Estimated by a model fitted to DFT

trigonal SiO2(10-10)/CaMgC2O6(10-11) stack | estimated r2SCAN+rVV10 | work of separation W_sep: 1.64 J/m^2